| Crystal | Space group | Functional | Predicted E_gap [eV] |
|---|---|---|---|
| orthorhombic Ti2RuO6 | No. 42 | ML-HSE | 1.49 |